Surrogate-model predictions for real and hypothetical materials (not first-principles results).

Cd10H8O6 (space group P21, monoclinic) by ML-r2SCAN+rVV10 shifted to the HSE06 gap => νd 9.6